La6HfGa2 in P-62m
functional: ML-r2SCAN meta-GGA
bulk modulus B0: 39 GPa

monolayer WS2/a-La0.6Ta0.4O1.9 interface
functional: ML-r²SCAN with hybrid band edges
remark: a learned potential made the glass; this method failed a lab check
CBO (barrier for electrons): 2.7 eV

CuWO4 in Cmc21
functional: ML-PBE0
estimated energy gap: 3.9 eV

Mg6TiAl4In2Ru3 in #25, (001) surface
functional: ML-r2SCAN meta-GGA
surface energy σ: 0.9 J/m2